At the ML-r2SCAN+rVV10 level, Rb4In2SbCl13 (space group P63/mmc) shows a predicted band gap of 2.8 eV. At the ML-HSE06 with spin–orbit coupling level, In0.5625Al0.4375As/In0.6875Al0.3125As0.0625P0.9375 on GaSb(110) (remark: this method failed a lab check) shows a CBO (In0.6875Al0.3125As0.0625P0.9375 relative to In0.5625Al0.4375As) of 0.1 eV. According to ML-HSE06 with spin–orbit coupling, an In0.4375Al0.0625Ga0.5P/Ga0.5625Al0.4375As heterostructure on a (001) GaAs substrate (remark: this method failed a lab check) has a CBO (Al0.4375Ga0.5625As relative to In0.4375Al0.0625Ga0.5P) of 0.1 eV. According to ML-r2SCAN+U+rVV10, Rb4RuO5 (space group C2) has a modulus of elasticity in shear of 13 GPa.